## Cd2TlSbO6 [R3]
ML-r2SCAN+U results
effective mass of electrons: 0.17 m0

## PbSn2Sr3Ba9O18 [R-3c, #167]
ML-r²SCAN results
effective mass of electrons: 0.6 m0

## RhAl3S6 [R-3, #148]
ML-r²SCAN results
effective mass of electrons: 0.8 m0

## Na2Sc(CO3)2(OH) [C2/c, #15]
ML-r2SCAN+rVV10 results
effective mass of electrons: 5 m0

## Pb3O2(SO4) [P21/m]
ML-r2SCAN+rVV10 results
effective mass of electrons: 1.0 m0

## Ba2Y2S5 [C2/m]
ML-r²SCAN results
effective mass of electrons: 0.6 m0

## Pb2Sn3Li3NaO12 [P21, #4]
ML-r²SCAN results
effective mass of electrons: 0.4 m0

## VBiSiO6 [P-1, #2]
ML-r2SCAN+rVV10 results
effective mass of electrons: 5 m0

## PH4Br [P4/nmm]
ML-r2SCAN+rVV10 results
effective mass of electrons: 0.5 m0

## Cd2La2SbPO2 [P4mm, #99]
ML-r²SCAN results
effective mass of electrons: 0.4 m0

## Sr5H4MnN2O5 [P21, #4]
ML-r2SCAN+rVV10 results
effective mass of electrons: 2.3 m0

## RbBN4H8 [C2/c, #15]
ML-r²SCAN results
effective mass of electrons: 0.5 m0

## ZrAg2CaTe4 [P212121, #19]
ML-r2SCAN+rVV10 results
effective mass of electrons: 1.2 m0

## PaAgNa2S4 [P2/m, #10]
ML-r²SCAN results
effective mass of electrons: 7 m0

## Ba9As4S15 [R3m, #160]
ML-r2SCAN+rVV10 results
effective mass of electrons: 1.3 m0

## Os2MgTe6 [P1, #1]
ML-r²SCAN results
effective mass of electrons: 0.9 m0

## CuMn2Zr3P6O24 [P1, #1]
ML-r2SCAN+U results
effective mass of electrons: 28 m0

## PdMgO3 [R-3, #148]
ML-r²SCAN results
effective mass of electrons: 3 m0

## SnCdLi2S4 [I-42m, #121]
ML-r2SCAN+rVV10 results
effective mass of electrons: 0.3 m0

## VAlTiAsS4O4 [P21, #4]
ML-r²SCAN results
effective mass of electrons: 6 m0

## BaGeTe2O [P-1, #2]
ML-r²SCAN results
effective mass of electrons: 0.5 m0

## Ca3SrLi6P2N8 [P-3m1, #164]
ML-r²SCAN results
effective mass of electrons: 0.7 m0

## RbNi2Na3O6 [C2/m, #12]
ML-r2SCAN+U results
effective mass of electrons: 2.5 m0

## InNa4Sb3Br12Cl4 [P2/c, #13]
ML-r2SCAN+rVV10 results
effective mass of electrons: 1.0 m0

## Y2InBiSe6 [C2/c, #15]
ML-r²SCAN results
effective mass of electrons: 0.6 m0

## ordered Na0.5K2.5As [P3m1, #156]
ML-r2SCAN+rVV10 results
effective mass of electrons: 0.17 m0

## Zr3Cs2Si9O30 [P3221, #154]
ML-r2SCAN, without spin-orbit coupling, over all directions results
effective mass of electrons: 15 m0

## PtCoCa2O5 [Cmc21, #36]
ML-r2SCAN+U results
effective mass of electrons: 1.1 m0

## Lu6Sr2BaTe12 [Pnma, #62]
ML-r²SCAN results
effective mass of electrons: 0.5 m0

## Te7H11BrO7 [P21, #4]
ML-r2SCAN+rVV10 results
effective mass of electrons: 2.2 m0

## CuC6N2H4SBr [Ima2, #46]
ML-r2SCAN+rVV10 results
effective mass of electrons: 4 m0

## Nb2MgS4 [Imm2, #44]
ML-r²SCAN results
effective mass of electrons: 0.6 m0